| Compound | Space group | Method | Unscreened Drude ħω_p [eV] |
|---|---|---|---|
| strontium calcium nickel boride Sr2CaNi7B2 | R-3m, No. 166 | ML-DFT (r2SCAN) | 2.15 |
| Ag8Ga2Al | C2/m | ML-DFT (r2SCAN) | 7.16 |
| InGeSb | Pbcn, No. 60 | ML-r2SCAN+rVV10 | 1.73 |
| Ba10Sc2AlZn6Ag13 | P4/mmm, No. 123 | ML-DFT (r2SCAN) | 2.73 |
| Y4AgSe2S | P2/m, No. 10 | ML-DFT (r2SCAN) | 3.14 |
| YCu4Au | F-43m | ML-DFT (r2SCAN) | 3.74 |
| Pt-Zn-Au compound Pt6Zn5Au | Immm, No. 71 | ML-DFT (r2SCAN) | 6.64 |
| Co3PdIr4 | P4/mmm | ML-DFT (r2SCAN) | 6.05 |
| Ba-Mn-Bi compound BaMn3Bi4 | Fmmm, No. 69 | ML-r2SCAN+rVV10 | 2.95 |
| diiron silicide (Fe2Si) | P6_3/mmc, No. 194 | ML-DFT (r2SCAN) | 4.66 |
| LaY7Te5SO2 | I-4m2, No. 119 | ML-DFT (r2SCAN) | 2.07 |
| Mg-Cr-In compound MgCrIn6 | P4/mmm, No. 123 | ML-DFT (r2SCAN) | 6.37 |
| Sc-Pt-Ga compound Sc4Pt5Ga | P4/mmm, No. 123 | ML-DFT (r2SCAN) | 5.78 |
| Pd2BiTe | P-6m2 | ML-DFT (r2SCAN) | 5.51 |
| scandium rhodium antimonide Sc6RhSb2 | P-62m, No. 189 | ML-DFT (r2SCAN) | 1.99 |
| In-Mg-Ga compound In5MgGa6 | Immm, No. 71 | ML-DFT (r2SCAN) | 8.63 |